## Pm-3m YMg(100) on R-3m B6P(10-11)
ML-r²SCAN+rVV10 results
remark: this method failed a lab check
work of separation: 3.62 J m⁻²

## P6422 TaSi2(0001) on Fm-3m ZrO2(111)
ML-r²SCAN+rVV10 results
remark: this method failed a lab check
work of separation: 1.51 J m⁻²